Estimates, from a fitted model

Columns: ML-estimated elastic constant C13 [GPa]; ML-estimated formation enthalpy [eV/at.]; ML-estimated bulk modulus [GPa]; ML-estimated melting point [K]
Ba(KO)2 = 22.9 -1.94 40.1 1342
P<sub>0.5</sub>C<sub>0.5</sub> = 46.8 0.12 109 1366
Sr<sub>5</sub>Sb<sub>3</sub>F = 21.6 -1.67 40.4 1677
Mn<sub>2</sub>AlGaF<sub>14</sub> = 22.6 -2.86 31.3 778
BaCa2SiO5 = 64 -3.38 95 2040
BaCoAg<sub>2</sub> = 27.4 0.03 44.2 978
FeC<sub>0.25</sub>Si<sub>0.75</sub>O<sub>3</sub> = 82 -2.23 112 1353
CdIr<sub>2</sub> = 143 0.11 209 1712
Be<sub>2</sub>GeS<sub>4</sub> = 42.4 -0.89 71 1478
CoAsO<sub>4</sub> = 57 -1.34 61 1136
Cu<sub>0.01</sub>Ag<sub>0.99</sub> = 92 0.01 104 1214
LiNbVCoO<sub>7</sub> = 69 -2.34 89 1396
Yb3FeO6 = 98 -3.24 155 2297
CO3Sc = 81 -2.67 119 1586
Zr<sub>3</sub>Cl<sub>0.258</sub>Br<sub>1.032</sub> (R-3m, No. 166) = 49.9 -0.93 75 1701
As<sub>0.16</sub>Bi<sub>7.84</sub>Se<sub>7</sub> = 29.8 -0.28 44.8 889
SiOs<sub>2</sub> = 228 -0.19 314 2260
Mo<sub>5</sub>P<sub>3</sub> (I4/mcm, No. 140) = 179 -0.53 240 2105
La2Au3 = 60 -0.84 74 1518
Pr0.85Nd0.15 = 16.6 -0.06 29.4 1134
CrGe<sub>2</sub> = 59 -0.04 118 1200
K<sub>2</sub>SnF<sub>6</sub> = 13.6 -2.98 26.3 979